# Neural-network predictions (not first-principles results)

At the ML-DFT (r2SCAN) level, Rb4U5O16Cl2 (R32) shows a me* of 23.7 m0.

At the ML-r2SCAN+U level, BeCoSiO₄ (Imma, no. 74) shows a me* of 13.3 m0.

According to ML-DFT (r2SCAN), RbAu(SO₄)₂ (C2/m, no. 12) has a me* of 3.8 m0.

According to ML-DFT (r2SCAN), ordered Sr₂Hf₀.₅Ti₀.₅O₄ (P4/mbm, no. 127) has a me* of 1.02 m0.